Estimates from a network trained on simulations (not first-principles results):

Calculations on an amorphous SmN0.26O0.61 gate dielectric on 1L-WSe2 with ML-r2SCAN with hybrid band edges (remark: a learned potential made the glass; this method failed a lab check; 4f levels left out) yield an electron barrier of 1.69 eV.
With ML-DFT-r2SCAN, we obtain for the VSc/amorphous zirconia interface (remark: a learned potential made the glass) a unrelaxed work of separation of 4.70 J/m².